Estimated by a model fitted to DFT

Calculations on MoB(001) (I4_1/amd) covered by VB2(10-12) (P6/mmm) with ML-r2SCAN+rVV10 yield a work of separation of 5.05 J/m².